Au4 Pt1 Ru1 Sr2 in No. 38
functional: ML-r2SCAN meta-GGA
first (lowest) plasmon energy: 10.1 eV

C1 La6 N1 S3 Sb1 in No. 85
functional: ML-r2SCAN meta-GGA
R(450 nm): 24.3 %

Ag1 Co2 Nb1 S5 Se1 Si1 in No. 115
functional: ML-r2SCAN+rVV10
E(lowest non-FM order) − E(FM): -87 meV per magnetic atom

As1 Ga1 O6 Yb2 in No. 87
functional: ML-r2SCAN meta-GGA
resistivity–mean free path product along the best axis: 34.6 ×10⁻¹⁶ Ω m²

Be1 Cs2 O4 in No. 88
functional: ML-r2SCAN meta-GGA
n$_{max}$ − n$_{min}$: 0.050

C$_{7}$H$_{13}$O$_{8}$Cl in No. 1
functional: ML-r2SCAN+rVV10 shifted to the HSE06 gap
E$_{onset}$ (direct absorption, α = 10/μm): 7.64 eV

Sr2Ag4In5 in Immm
functional: ML-r2SCAN meta-GGA
Fermi-level density of states: 0.359 per eV per atom

S5 Si4 Sr12 Te15 in No. 44
functional: ML-DD-r2SCANH with spin-orbit coupling
DD-r2SCANH minimum direct gap minus fundamental gap: 0.018 eV